Estimates from a network trained on simulations for real and hypothetical materials (not first-principles results).

TaNbN₂ (space group Pnma, no. 62) by ML-r²SCAN => electron-phonon resistivity at 300 K 44.2 μΩ-cm
MnSnO3 (space group C2), interstitial O, in the growth that favours it most by ML-r²SCAN+rVV10 with HSE06 band edges (remark: further charges may be stable) => formation energy for EF in the middle of the band gap 2.48 eV
Co₄Si₃CO₁₄ (space group C2, no. 5) by ML-HSE06 => electronic contribution to the dielectric constant 3.63
ZnSb (space group Fm-3m) by ML-r²SCAN => ΔEf 0.12 eV per atom
V2O3 (space group Cm), neutral O vacancy, O-rich by ML-r²SCAN+U => energy of formation 5.64 eV
Im-3m W(110) on P63mc GaN(11-20) by ML-r²SCAN+rVV10 with HSE06 band edges (remark: this method failed a lab check) => Ec − EF at the interface 0.83 eV
HgZnS₂ (space group P4̄m2, no. 115), lanthanum replacing mercury (LaHg) by ML-r²SCAN with HSE06 band edges (remark: further charges may be stable) => ε(+/0) − Ev 1.53 eV
LuV3O9 (space group Cc) by ML-r²SCAN => effective mass of electrons 2.53 m_0
HgLu₂S₄ (space group P1, no. 1) by ML-r²SCAN => high-frequency dielectric constant ε∞ (r2SCAN) 6.45
1L tungsten diselenide on a Ti₂CCl₂ electrode by ML-r²SCAN+rVV10 with HSE06 band edges (remark: this method failed a lab check) => Ec − EF at the interface 1.25 eV
As2PoSe2 (space group R-3m) by ML-r²SCAN => B0 27.2 GPa
Al₀.₄₃₇₅Ga₀.₅₆₂₅N/Mg₀.₁₈₇₅Zn₀.₈₁₂₅O (substrate: GaN(0001)) by ML-HSE06 with spin–orbit coupling (remark: this method failed a lab check) => valence-band edge of Al₀.₄₃₇₅Ga₀.₅₆₂₅N above that of Mg₀.₁₈₇₅Zn₀.₈₁₂₅O -0.22 eV
Na₂HfTe₄Se₃O₁₈ (space group Pmn2₁, no. 31) by ML-r²SCAN => low-frequency dielectric constant 15.8
In₂RbS₂ (space group P2/m, no. 10) by ML-r²SCAN+D4 => ΔEf -0.92 eV per atom
LiGaSiF₆ (space group P312, no. 149), magnesium replacing lithium (MgLi), in the growth limit that most favours this defect by ML-r²SCAN with HSE06 band edges (remark: further charges may be stable) => formation energy for EF in the middle of the band gap 1.13 eV
TaPC₂ (space group P6₃/mmc, no. 194) by ML-r²SCAN, quasi-harmonic to first order => r²SCAN orientation-averaged coefficient of linear thermal expansion at 300 K 4.6 ×10⁻⁶ K⁻¹
Ba2MgAsP (space group Cmc21) by ML-r²SCAN+rVV10 => low-frequency dielectric constant 16.0
TiRu₂Au₄C₃ (space group P4̄2m, no. 111), (100) face by ML-r²SCAN => electron work function 4.91 eV
Ce₂GaN (space group P6₃/mmc, no. 194), (101̄1) face by ML-r²SCAN => surface energy per unit area 0.91 J/m²
CsKS (space group Pnma, no. 62), cesium vacancy (VCs), in the growth limit that most favours this defect by ML-r²SCAN+rVV10 with HSE06 band edges (remark: further charges may be stable) => formation energy for EF in the middle of the band gap 0.11 eV
amorphous Ge₀.₃₇Si₀.₀₈S₀.₅₅ by ML-r²SCAN+D3 (remark: a learned potential made the glass) => estimated Eg (without band tails) 1.98 eV
amorphous Ge₀.₀₅Si₀.₀₉Te₀.₇Se₀.₁₆ by ML-r²SCAN with HSE06's shift (remark: a learned potential made the glass; this method failed a lab check) => estimated Tauc gap 0.72 eV
Ca₀.₅Pb₀.₅SnO₃/sodium antimonate (substrate: KNb₀.₂₅Sb₀.₇₅O₃(001)) by an ML model of a dielectric-dependent hybrid with spin–orbit coupling (remark: this method failed a lab check) => valence-band edge of Ca₀.₅Pb₀.₅SnO₃ above that of NaSbO₃ 1.45 eV
Hf₂Mo₂N (space group Im3̄m, no. 229), (411) face by ML-r²SCAN => electron work function 3.61 eV